Estimates for ideal, clean interfaces

{"formula": "cubic LaMg3(110) on a cubic YB12(110) substrate", "xc": "surrogate r²SCAN+rVV10", "W_sep [J/m^2]": 3.91}
{"formula": "cubic ScPtSb(110) on a cubic ZnS(110) substrate", "xc": "surrogate r²SCAN+rVV10", "W_sep [J/m^2]": 0.91}
{"formula": "cubic Yb(111) on a trigonal Pd3P2S8(0001) substrate", "xc": "surrogate r²SCAN+rVV10", "remark": "this method failed a lab check: work of separation", "W_sep [J/m^2]": 1.1}
{"formula": "hexagonal MoP(10-11) on a cubic Th(110) substrate", "xc": "surrogate r²SCAN+rVV10", "W_sep [J/m^2]": 3.14}
{"formula": "rhombohedral Ni3C(01-12) on a cubic MgPd(111) substrate", "xc": "surrogate r²SCAN+rVV10", "W_sep [J/m^2]": 3.14}
{"formula": "hexagonal ScB2(10-11) on a cubic InTe(100) substrate", "xc": "surrogate r²SCAN+rVV10", "W_sep [J/m^2]": 1.44}
{"formula": "tetragonal Ni3P(110) on a cubic LiGa(111) substrate", "xc": "surrogate r²SCAN+rVV10", "W_sep [J/m^2]": 1.85}
{"formula": "P4/mmm MnPt(110) on I4/mcm W2B(211)", "xc": "surrogate r²SCAN+rVV10", "W_sep [J/m^2]": 4.29}
{"formula": "P4/mcc NbTe4(111) on P42/mnm MoO2(100)", "xc": "surrogate r²SCAN+rVV10", "W_sep [J/m^2]": 0.47}
{"formula": "rhombohedral PdCoO2(01-12) on a cubic PrPt2(111) substrate", "xc": "surrogate r²SCAN+rVV10", "W_sep [J/m^2]": 3.05}
{"formula": "YOF(0001)/Y(0001) interface", "xc": "surrogate r²SCAN+rVV10", "remark": "this method failed a lab check: a work of adhesion's change between two substrates", "W_sep [J/m^2]": 0.85}
{"formula": "I41/a BaWO4(001) on Pm-3m CsCl(110)", "xc": "surrogate r²SCAN+rVV10", "W_sep [J/m^2]": 0.31}
{"formula": "tetragonal Ni3P(110) on a rhombohedral GeTe(11-20) substrate", "xc": "surrogate r²SCAN+rVV10", "remark": "this method failed a lab check: work of separation", "W_sep [J/m^2]": 1.48}
{"formula": "tetragonal NbRu(101) on a tetragonal Hf2Ge(112) substrate", "xc": "surrogate r²SCAN+rVV10", "W_sep [J/m^2]": 3.8}
{"formula": "hexagonal FeSn(0001) on a rhombohedral Al2O3(0001) substrate", "xc": "surrogate r²SCAN+rVV10", "remark": "this method failed a lab check: work of separation", "W_sep [J/m^2]": 1.67}
{"formula": "P63/mmc Ru(10-11) on P63/mmc Mg(10-10)", "xc": "surrogate r²SCAN+rVV10", "W_sep [J/m^2]": 3.05}